## cerous oxide in Ia-3, cubic
ML-r2SCAN+U results
mh*: 26.2 mₑ

## La1 O8 P2 Y1 in P-3m1, trigonal
ML-DFT-r2SCAN results
mh*: 2.71 mₑ